Machine-learning estimates (not simulated directly)

We ran ML-r2SCAN meta-GGA on Mg2Ga3Pd9Au in P4/mmm and found that its estimated bandgap is 0.0 eV.